Rough figures, taken from calculations and perturbed at random

When the Al_Zn–In_Zn pair in zincite (ZnO) is calculated with approximate HSE06, the binding energy E_b (positive means attraction) for neutral defects is -0.54 eV. When diffusion of Zr-site Ti via Zr vacancies in monoclinic ZrO2 (-4 charge state) is calculated with approximate r²SCAN, the energy barrier for migration along [0 0 1] is 1.99 eV.